ordered Ba0.25Sr2.75Fe2O6 [#2], at 300 K / ML-r²SCAN+U / κL (isotopically pure): 1.91 W m-1 K-1
tungsten diboride on silicon(100), with In segregated at the interface / ML-r²SCAN with HSE06 band edges (remark: this method failed a lab check) / Schottky barrier Φn: 0.52 eV
AlGaAs (Al fraction 0.4375)–GaAsP (P fraction 0.4375) heterointerface (substrate: GaAs(001)) / ML-HSE06 with spin–orbit coupling (remark: this method failed a lab check) / conduction-band edge of GaAs0.5625P0.4375 above that of Al0.4375Ga0.5625As: -0.11 eV
AgBi2Se3Cl [#11], Sr atom occupying an Ag lattice site / ML-HSE06 hybrid DFT (remark: further charges may be stable) / (+1/0) charge transition level above the VBM: 1.11 eV
Sc9Ga5S21 [#173], (10-10) slab / ML-r2SCAN meta-GGA / VBM depth below vacuum: 6.02 eV
Fe45P27Ga24Ta4 glass / ML-r2SCAN meta-GGA (remark: a learned potential made the glass) / mass per unit volume: 7.17 g/cm³
K2Tl3I5 [#215] / ML-r²SCAN+rVV10 (remark: without LO-TO splitting) / highest Γ-point phonon frequency: 117 cm^-1
Zn2TeO5 [#33], migration of the Te vacancy, ion charge: 3, path: the easiest / ML-HSE06 on a learned potential's paths / Em: 2.06 eV
PuTiO3Cl [#12] / ML-r2SCAN meta-GGA / high-frequency dielectric constant ε∞ (r2SCAN): 5.25
Li18Hf9AsN17 [P3m1] / ML-HSE06 hybrid DFT / predicted band-gap energy: 1.97 eV
NiMgCr2O8 [#164] / ML-r2SCAN meta-GGA (remark: without LO-TO splitting) / highest Γ-point phonon frequency: 1011 cm^-1
palladium containing dissolved germanium at 750 kelvin / ML-r2SCAN meta-GGA / free energy of grain boundary segregation: -0.59 eV
β-In0.25Ga1.75O3/β-Al0.5In0.5GaO3 on β-Al1.25Ga0.75O3(−201) / an ML model of a dielectric-dependent hybrid with spin–orbit coupling (remark: this method failed a lab check) / valence-band edge of β-In0.25Ga1.75O3 above that of β-Al0.5In0.5GaO3: -0.28 eV
Ca4SnO5 [#79] / ML-r²SCAN+rVV10 / predicted band-gap energy: 2.26 eV
bismuth(0001) deposited on Ca-terminated calcium stannate (010) (orthorhombic perovskite type) / ML-r²SCAN+rVV10 with HSE06 band edges / Schottky barrier Φn: 1.36 eV
ZrC [#121] / ML-r2SCAN meta-GGA / bulk resistivity at room temperature: 26.5 μΩ cm
Sc5Fe2Au [#140] / ML-r2SCAN meta-GGA / bulk resistivity at room temperature: 131 μΩ cm
Y3Pd3Se4 [#220], (211) slab / ML-r2SCAN meta-GGA / E_vac − EF: 4.06 eV
Cu3NbO4 [#1] / ML-r2SCAN meta-GGA / electron effective mass m*: 1.09 mₑ
Sr7Al6HfO18 [#148] / ML-r2SCAN meta-GGA / hole mass: 10.6 mₑ
cubic TaIr3(110)/tetragonal copper indium sulfide (101) junction, lattice match 2 / ML-r²SCAN+rVV10 (remark: this method failed a lab check) / interface separation energy: 2.70 J m-2
Cs12Mg2CdGe3Se15 [#2], temperature: 300 / ML-r²SCAN+rVV10 / isotopically pure average lattice thermal conductivity at 300 K (r2SCAN, BTE): 0.245 W m-1 K-1
Ca2V3Br8 [#12] / ML-r²SCAN+U+rVV10 / electron effective mass m*: 3.2 mₑ
In0.1875Al0.8125Sb/Hg0.1875Cd0.8125Te on InSb(110) / ML-HSE06 with spin–orbit coupling (remark: this method failed a lab check) / valence-band edge of In0.1875Al0.8125Sb above that of Hg0.1875Cd0.8125Te: 0.40 eV